{"compound": "Ga8Al3", "space_group": "C2/m", "system": "(001) surface", "method": "ML-r2SCAN", "workfunction [eV]": 4.28}